# Properties predicted by machine learning for possibly hypothetical materials (not simulated directly)

## Ag2YBO4 [I-4], at 300 K
ML-r²SCAN results
isotopically pure lattice thermal conductivity: 1.35 W/(m K)

## LaOF(100)/LiO(10-10) interface
ML-r2SCAN+rVV10 results
remark: this method failed a lab check
work of separation: 0.79 J/m²

## amorphous Si0.95Sc0.05O1.975
ML-r²SCAN results
remark: a learned potential made the glass
estimated gap with tail states: 5.10 eV

## amorphous Ge20S28Sb20Te32
ML-r2SCAN with HSE06's shift results
remark: a learned potential made the glass; this method failed a lab check
estimated Tauc gap: 0.96 eV

## SiTe [R-3m]
ML-r²SCAN results
resistivity at 300 K: 63 μΩ cm

## rubidium lanthanum actinium selenide (Rb3La2AcSe6) [#12], native selenium interstitial, growth conditions most conducive to defect formation
ML-r2SCAN+rVV10 with HSE06 band edges results
remark: further charges may be stable
formation energy with Fermi level in mid gap: 1.12 eV

## Zr2Ni/AlGaN2(10-10)
ML-r2SCAN with HSE06 band edges results
remark: this method failed a lab check
electron barrier: 1.55 eV

## AlGeSe [#10]
ML-r2SCAN+rVV10 results
energy of formation: -0.55 eV per atom